Properties predicted by machine learning (not first-principles results):

compound & symmetry & functional & lowest plasmon energy [eV] \\
\hline
In4MnCuS8 & R3m & ML-r²SCAN & 15.5 \\